Fe₁₁Lu₆Ti₆O₃₂ (space group R32, no. 155)
functional: ML-HSE06
ΔH_f: -2.6 eV/atom

glassy 68GeO₂-20SiO₂-12TeO₂ (mol%)
functional: ML-r²SCAN
remark: a learned potential made the glass
static dielectric constant: 6.2

Pd₂Hg(112̄0) (space group P3̄m1, no. 164)
functional: ML-r2SCAN+rVV10
work function φ: 4.8 eV

glassy B₆₇Ti₃₃ (density 3.061 g/cm³)
functional: ML-r2SCAN+rVV10
remark: a learned potential made the glass
modulus of elasticity: 474 GPa

VF3 (space group I41/a)
functional: ML-r2SCAN+U
ΔH_f: -3.2 eV/atom

Y₂C (space group Pmna, no. 53)
functional: ML-r²SCAN
electron-phonon resistivity at 300 K: 81 μΩ·cm

ZnBeO2 (space group I-42d)
functional: ML-r²SCAN
remark: without LO-TO splitting
top zone-centre optical mode: 751 cm^-1

glassy 85.1SiO₂-14.9Ta₂O₅ (mol%)
functional: ML-r2SCAN+rVV10
remark: a learned potential made the glass
energy of formation: -3.0 eV/atom

bilayer Sb4S3Se3
functional: ML-r2SCAN+rVV10
remark: this method failed a lab check
separation energy per unit area: 0.31 J m-2

Mg₇In₂Al₂ (space group P2/m, no. 10)
functional: ML-r²SCAN
ΔH_f: 0.0 eV/atom

YCdAlS₄ (space group Imma, no. 74), neutral missing sulfur atom (V(S)), S-rich
functional: ML-r²SCAN
defect formation enthalpy ΔH_f: 2.9 eV

CaTiO3 (space group R-3c), (11-20) surface, from the bulk band edges
functional: ML-HSE06
ionization energy: 7.5 eV

Pd(111) on Li2CO3(001) (zabuyelite structure)
functional: ML-r2SCAN+rVV10
remark: this method failed a lab check
interface separation energy: 0.5 J m-2

amorphous N2O5 on Ge
functional: ML-r2SCAN with hybrid band edges
remark: a learned potential made the glass; this method failed a lab check
conduction band offset (insulator relative to the semiconductor): 2.8 eV

B₂SbAs₃ (space group P3m1, no. 156)
functional: ML-r2SCAN+rVV10
predicted energy gap: 0.2 eV

NaSc₅C₂Cl₁₀ (space group P1, no. 1)
functional: ML-r2SCAN+rVV10
hole effective mass m_h*: 13 m_0

Au₃Ga₂Bi (space group Pmmn, no. 59)
functional: ML-r²SCAN
ΔH_f: -0.1 eV/atom

sodium tantalate/LaGaₓSc₁₋ₓO₃ (x = 0.5) heterojunction, strained to SrTiO₃ (001)
functional: an ML model of a dielectric-dependent hybrid + spin-orbit coupling
remark: this method failed a lab check
conduction band offset E_c(second layer) − E_c(first layer): 2.5 eV

LaSm₂ClO₃F₂ (space group Pnma, no. 62)
functional: ML-HSE06
ε_∞: 3.4

ZrU₃Mn₁₅Zn₆ (space group P2₁/m, no. 11)
functional: ML-r2SCAN+rVV10
bulk modulus: 79 GPa

Th2Au3 (space group P4/mbm)
functional: ML-r²SCAN
predicted energy gap: 0.0 eV

Ba₇Sc(BO₃)₆ (space group R3̄, no. 148)
functional: ML-r²SCAN
ΔH_f: -3.0 eV/atom

CaPd₄Sn₂(201) (space group P4₂/mnm, no. 136)
functional: ML-r²SCAN
E_surf: 1.1 J m-2

Y₅Ge₃/4H-SiC(0001) interface
functional: ML-r2SCAN with HSE06 band edges
remark: this method failed a lab check
n-SBH: 1.1 eV

FeTiSbO₆ (space group P4₂nm, no. 102)
functional: ML-PBEsol+U
static ε_r: 28

FeCo3Al2 (space group P4/mmm), (102) surface
functional: ML-r2SCAN+rVV10
work function φ: 4.6 eV

Mn₃O₄ (space group C2/m, no. 12)
functional: ML-r²SCAN
predicted energy gap: 0.8 eV

Rb₂Pd₂Ge (space group R3̄, no. 148)
functional: ML-r2SCAN+rVV10
predicted energy gap: 0.0 eV

P6₃/mmc BaAgP(101̄0)/R3̄c alumina(0001) stack, fit 2
functional: ML-r2SCAN+rVV10 with HSE06 band edges
valence band offset E_v(film) − E_v(substrate): 4.2 eV

ScHf15Si16 (space group Cm)
functional: ML-r²SCAN
shear modulus G: 96 GPa

C₄H₄CdN₄O₆(011) (space group P2₁/c, no. 14)
functional: ML-r²SCAN
ionization energy: 7.0 eV

SeLa₇Al₄Si₄As₂Te₂ (space group R3̄m, no. 166)
functional: ML-r2SCAN+rVV10
predicted energy gap: 0.0 eV